Surrogate-model predictions

Cu₃Au(111) (Pm3̄m)/Mo₂GaC(0001) (P6₃/mmc) / estimated r2SCAN+rVV10 / W_sep: 4.06 J/m²